# Properties predicted by machine learning for possibly hypothetical materials (not first-principles results)

1. InCuOPt (space group P4/nmm, No. 129), Vac$_{\mathrm{Cu}}^{×}$ defect, Cu-rich: ML-r2SCAN energy of formation 0.18 eV
2. Pd$_2$ZnSi$_2$ (201) surface (space group C2/m, No. 12): ML-r2SCAN work function Φ 4.61 eV
3. Y$_8$Sc$_2$Ga$_7$Te (space group R-3m, No. 166): ML-r2SCAN bulk resistivity at room temperature 127 μΩ-cm
4. α-W (100) on top of AuSn$_4$ (010): ML-r2SCAN+rVV10 (remark: this method failed a lab check) work of separation 3.35 J/m2